# Values estimated by a neural network (not calculations)

[ML-r2SCAN with hybrid band edges] amorphous Be0.7Hf0.3O1.3/GaN gate stack (remark: a learned potential made the glass; this method failed a lab check): E_c(Be0.7Hf0.3O1.3) - E_c(GaN) = 2.47 eV
[ML-r2SCAN+rVV10] CaGe3Se4 [Pm]: shear modulus of elasticity = 23.8 GPa